The numbers that follow are not calculations or measurements: all are machine-learned estimates of what the specified method would give. Some random noise has been added.

For the total binding energy (fully separated minus clustered, neutral charge states throughout) for a cluster of one Al and one C substituted next to a vacancy in Ge, the surrogate HSE06 value is 0.8 eV.
For the interstitial trapping energy (energy before capture minus energy after, neutral charge states throughout) of the sodium interstitial attached to a monovacancy with three Mg substituted in its first shell in elemental silicon, surrogate HSE06 yields about 1.94 eV.
The surrogate HSE06 prediction for the binding energy (positive if they attract) (between neutral defects) of the Ta-W pair (Ta(i)–W(i)) in diamond-cubic germanium (Fd-3m) is 1.5 eV.
System: interstitial scandium neighboring rhenium incorporated on the silicon sublattice (Scᵢ–Re_Si) in zinc-blende SiGe (an ordered alloy); functional: surrogate HSE06; complex binding energy (positive means attraction) for neutral pair from neutral constituents: 1.8 eV.
The surrogate HSE06 value of the pairing energy (neutral pair from neutral constituents, isolated defects minus complex) for B at a substitutional site next to a Li interstitial (B_Ge–Liᵢ) in diamond-cubic Ge is 1.2 eV.
Using surrogate HSE06, we find that the total binding energy (energy released on assembling the neutral cluster from isolated neutral defects) for a vacant site bordered by two B and two Se in substitutional positions in diamond cubic elemental silicon is 7.13 eV.
Turning to Ni on Ge's site next to Ta on Si's site in zinc-blende SiGe (F-43m, an ordered alloy), the surrogate HSE06 binding energy (positive if they attract) (between neutral defects) amounts to 2.4 eV.
Our surrogate HSE06 estimate of the binding energy (energy released on pairing) for neutral pair from neutral constituents for a defect pair of C at the Ge position and Ag at the Ge position in zinc-blende SiGe (chemically ordered alloy) is about 0.2 eV.
